Neural-network predictions (not simulated directly):

[ML-r2SCAN+rVV10 shifted to the HSE06 gap] trigonal lithium thallium bromide Li4TlBr5 [P3m1, #156]: lowest photon energy with direct absorption coefficient α_dir ≥ 1 μm⁻¹ = 4.22 eV
[ML-r2SCAN shifted to the HSE06 gap] trigonal sodium osmium cadmium hydride Na2OsCdH6 [P-3m1, #164]: lowest photon energy with direct absorption coefficient α_dir ≥ 1 μm⁻¹ = 3.74 eV
[ML-r2SCAN shifted to the HSE06 gap] tetragonal sodium copper actinium chloride NaCu2AcCl8 [I422, #97]: lowest photon energy with direct absorption coefficient α_dir ≥ 1 μm⁻¹ = 2.89 eV
[ML-r2SCAN+rVV10 shifted to the HSE06 gap] monoclinic C7H7ClMnNO [P2_1/c, #14]: lowest photon energy with direct absorption coefficient α_dir ≥ 1 μm⁻¹ = 4.22 eV
[ML-r2SCAN+rVV10 shifted to the HSE06 gap] triclinic zirconium molybdenum oxide Zr2MoO7 [P-1, #2]: lowest photon energy with direct absorption coefficient α_dir ≥ 1 μm⁻¹ = 3.90 eV
[ML-r2SCAN shifted to the HSE06 gap] monoclinic Tm2Ga4Te6S3 [P2/m, #10]: lowest photon energy with direct absorption coefficient α_dir ≥ 1 μm⁻¹ = 2.06 eV
[ML-r2SCAN+rVV10 shifted to the HSE06 gap] monoclinic C11H14IN3O [P2_1, #4]: lowest photon energy with direct absorption coefficient α_dir ≥ 1 μm⁻¹ = 3.97 eV
[ML-r2SCAN shifted to the HSE06 gap] rhombohedral Zn3CoB6PO12 [R3m, #160]: lowest photon energy with direct absorption coefficient α_dir ≥ 1 μm⁻¹ = 4.52 eV
[ML-r2SCAN shifted to the HSE06 gap] trigonal magnesium beryllium oxide MgBe7O8 [P3m1, #156]: lowest photon energy with direct absorption coefficient α_dir ≥ 1 μm⁻¹ = 8.19 eV
[ML-r2SCAN shifted to the HSE06 gap] tetragonal RbAuF4 (rubidium tetrafluoroaurate(III)) [I4/mcm, #140]: lowest photon energy with direct absorption coefficient α_dir ≥ 1 μm⁻¹ = 5.30 eV
[ML-r2SCAN shifted to the HSE06 gap] triclinic lutetium bismuth indium oxide LuBi8In7O24 [P1, #1]: lowest photon energy with direct absorption coefficient α_dir ≥ 1 μm⁻¹ = 4.24 eV
[ML-r2SCAN+U shifted to the HSE06 gap] orthorhombic neodymium nickel oxide Nd2NiO4 [Cmce, #64]: lowest photon energy with direct absorption coefficient α_dir ≥ 1 μm⁻¹ = 4.40 eV
[ML-r2SCAN+U shifted to the HSE06 gap] monoclinic MgCoGe3O8 [C2/m, #12]: lowest photon energy with direct absorption coefficient α_dir ≥ 1 μm⁻¹ = 4.42 eV
[ML-r2SCAN+rVV10 shifted to the HSE06 gap] triclinic Hf5H5N9 [P-1, #2]: lowest photon energy with direct absorption coefficient α_dir ≥ 1 μm⁻¹ = 3.18 eV
[ML-r2SCAN+rVV10 shifted to the HSE06 gap] monoclinic cesium potassium magnesium fluoride CsK5Mg6F18 [C2/m, #12]: lowest photon energy with direct absorption coefficient α_dir ≥ 1 μm⁻¹ = 9.35 eV
[ML-r2SCAN+U shifted to the HSE06 gap] monoclinic thallium manganese indium oxide Tl2MnIn2O6 [C2/m, #12]: lowest photon energy with direct absorption coefficient α_dir ≥ 1 μm⁻¹ = 2.31 eV
[ML-r2SCAN+rVV10 shifted to the HSE06 gap] monoclinic C18H12NiN2S2 [P2_1/c, #14]: lowest photon energy with direct absorption coefficient α_dir ≥ 1 μm⁻¹ = 2.42 eV
[ML-r2SCAN shifted to the HSE06 gap+SOC] rhombohedral potassium sodium lead chloride K3Na3PbCl8 [R-3m, #166]: lowest photon energy with direct absorption coefficient α_dir ≥ 1 μm⁻¹ = 4.65 eV
[ML-r2SCAN+U shifted to the HSE06 gap] orthorhombic lithium manganese fluoride LiMnF5 [Pmmn, #59]: lowest photon energy with direct absorption coefficient α_dir ≥ 1 μm⁻¹ = 4.37 eV
[ML-r2SCAN+U shifted to the HSE06 gap] monoclinic K4U3Ge4O17 [C2/m, #12]: lowest photon energy with direct absorption coefficient α_dir ≥ 1 μm⁻¹ = 3.28 eV
[ML-r2SCAN+rVV10 shifted to the HSE06 gap] monoclinic C15H8F3GdO2 [Cc, #9]: lowest photon energy with direct absorption coefficient α_dir ≥ 1 μm⁻¹ = 3.73 eV
[ML-r2SCAN shifted to the HSE06 gap] tetragonal Rb5Er4Si4O16F [I-4, #82]: lowest photon energy with direct absorption coefficient α_dir ≥ 1 μm⁻¹ = 6.96 eV
[ML-r2SCAN+rVV10 shifted to the HSE06 gap] monoclinic BiSbBr6 [C2, #5]: lowest photon energy with direct absorption coefficient α_dir ≥ 1 μm⁻¹ = 3.15 eV
[ML-r2SCAN+rVV10 shifted to the HSE06 gap] triclinic BP4H6Pb3C12O10 [P-1, #2]: lowest photon energy with direct absorption coefficient α_dir ≥ 1 μm⁻¹ = 3.58 eV